Machine-learning estimates, not calculations

ML-r²SCAN+rVV10 run on hexagonal Ti(0001)/cubic Fe3Al(100) interface finished: work of separation per unit area = 4.49 J m⁻²
ML-r²SCAN+rVV10 run on I4/mmm TiAl3(001) on Fm-3m YSe(100) finished: work of separation per unit area = 1.56 J m⁻²
ML-r²SCAN+rVV10 run on cubic V3Ge(100)/hexagonal NbN(10-10) interface finished: work of separation per unit area = 3.14 J m⁻²
ML-r²SCAN+rVV10 run on cubic PrMg2(100)/tetragonal TaMoN(001) interface finished: work of separation per unit area = 2 J m⁻²